Estimates, from a fitted model

For each compound: ML-estimated Debye temperature Θ_D [K]; ML-estimated total thermal conductivity [W/(m K)]; ML-estimated formation enthalpy [eV/atom]; ML-estimated shear modulus [GPa]
GaCl: 192, 1.3, -0.92, 10
Cu3ZrHf2As4Se: 287, 1.9, -0.77, 51
InTa3: 208, 12, -0.03, 56
Mo0.95Cr0.05O2: 573, 11, -2.07, 90
NbAlB2: 773, 40, -0.59, 160
Ba0.89Ir3.6Co0.4P12: 407, 7.3, -0.73, 90
Sc2Se2.25S0.75: 308, 2.6, -1.97, 35
Pb9Zr4Y11 (space group Cmmm, orthorhombic): 225, 10, -0.64, 37
Nb8N (space group P42/mnm, tetragonal): 317, 17, -0.28, 64
Nb0.81Co0.4Zn0.6Bi: 229, 4.5, -0.13, 45
BaNiSi3: 417, 25, -0.44, 56
Cs3SbS3: 131, 0.55, -1.16, 6.9
TiGeRh2: 344, 6.4, -0.84, 76
HgZn2Zr: 261, 33, -0.31, 45
Fe2GeSe: 268, 6.4, -0.25, 33
TlCuO: 164, 1.8, -0.59, 14
LuCo4P2: 420, 5.0, -0.81, 90
Sn3Ni2Zn2LaAs5: 266, 11, -0.46, 39
AuV2KO7: 275, 2.0, -1.88, 21
Si0.9FeGe0.1F6: 408, 2.3, -3.01, 30
Ir4Be3BaO12 (space group Im-3, cubic): 404, 4.3, -1.75, 70
Dy5Mg2In4: 222, 9, -0.50, 31
TiMg3Te4: 221, 1.4, -0.95, 23
Fe8Sr6S15: 284, 1.5, -1.34, 25